Wherever a method is named below, the value is a machine-learned estimate of what it would give, not a calculation or measurement. Some random noise has been added.

Checked the surrogate HSE06 pair binding energy (positive = bound) for neutral defects for a Te dopant on a N site neighboring a Cr dopant on a Ga site (TeN–CrGa) in alpha-GaN and got 1.2 eV.
For a tin substitutional on tungsten adjacent to interstitial carbon in 2H-WSe₂, surrogate HSE06 gives the binding energy of the complex (neutral defects, > 0 is attractive) as 1.1 eV.
When As on F's site next to N on F's site in CaF2 (Fm-3m) is treated with surrogate HSE06, the binding energy (positive if bound) for neutral defects is about 4.1 eV.
For a nearest-neighbor Crᵢ–Feᵢ pair in wurtzite BeO, the E_bind (positive = bound) for neutral defects at the surrogate HSE06 level of theory is 0.0 eV.
As for a Cl_i-Sb_Zn pair in zincblende ZnS (F-43m), the E_bind for neutral pair from neutral constituents (positive = bound) with surrogate HSE06 comes out at 3.47 eV.
As for N on O's site next to interstitial Pt in Cu2O (Pn-3m), the complex binding energy for neutral defects (isolated defects minus complex) with surrogate HSE06 comes out at 2.0 eV.
In the surrogate HSE06 description of Se on O's site next to interstitial Ti in wurtzite BeO (P63mc), the binding energy (positive if they attract) (between neutral defects) is 0.16 eV.
Based on surrogate HSE06, the pair binding energy (energy of the isolated neutral defects minus that of the neutral pair) for an added lithium atom on top of the layer and one ruthenium atom in place of a host Te atom in adjacent positions in the MoTe2 monolayer lattice is estimated at 1.51 eV.
For the Ag–Cd complex (Ag_i–Cd_Ti) in tetragonal SrTiO3 (I4/mcm, tetragonal), the binding energy (neutral defects, positive if bound) at the surrogate HSE06 level of theory is 3.5 eV.
The table lists the surrogate HSE06 E$_{bind}$ for neutral defects (energy cost of separating the pair) for the Ru-Ni pair (Ru$_\text{i}$–Ni$_\text{Si}$) in zincblende carborundum as about 3.0 eV.
Note that the surrogate HSE06 binding energy (positive if they attract) (between neutral defects) for a vacancy of N next to Hf on B's site in h-BN (P63/mmc) is 3.32 eV.
Result for a V_Ga-Pt_Ga pair in CuAu-type As₂GaIn (alloy in an ordered configuration), surrogate HSE06 level, pair binding energy for neutral pair from neutral constituents (positive means attraction): -0.1 eV.
In the case of the F_O–Na_Ge pair in rutile germania (P4_2/mnm), the complex binding energy (neutral pair from neutral constituents, energy released on pairing) from surrogate HSE06 is 4.4 eV.
Within the surrogate HSE06 approximation, the binding energy Eb (positive = bound) for neutral defects for a complex of Cl substituting for O and Fe substituting for Zr (ClO–FeZr) in monoclinic ZrO₂ (No. 14) takes the value 5.39 eV.
With the surrogate HSE06 functional, the binding energy (neutral defects, positive = bound) for a nearest-neighbor V_Mo–As_S pair in 2H-MoS2 (P6_3/mmc, hexagonal) works out to 0.9 eV.
When C on O's site next to interstitial Au in HfSiO4 (I41/amd) is treated with surrogate HSE06, the pair binding energy (neutral defects, positive if bound) is 2.2 eV.
